Crystal	Symmetry	Case	Functional	Remark	Result
(001)-oriented ordered TaSi1.5Sn0.5 surface	P2_1/m, no. 11	-	ML-r2SCAN	-	adsorption energy of H by r2SCAN -0.08 eV
Cd2OTe	I-42d, no. 122	hydrogen interstitial	ML-r2SCAN with HSE06 band edges	further charges may be stable	transition level above valence band (+1/0) 0.57 eV
WTaC	P31m, no. 157	-	ML-r2SCAN	-	formation energy -0.37 eV/atom
a-(Ge0.62Sn0.21Si0.17)O2	-	-	ML-r2SCAN+rVV10	a learned potential made the glass	formation energy -1.89 eV/atom
Cd2Cu2SnGe3	P21/m	-	ML-r2SCAN	-	bulk modulus 71 GPa
(001)-oriented Ra4As2Se surface	Pnma, no. 62	-	ML-r2SCAN+rVV10	-	ionization energy 2.44 eV
Ir17Ga3Mo4	P321, no. 150	-	ML-PBEsol	-	phonon-limited resistivity at 300 K 39.5 μΩ cm
AuSBr	R-3, no. 148	sulfur-site chlorine	ML-r2SCAN with HSE06 band edges	further charges may be stable	transition level above valence band (+1/0) 1.07 eV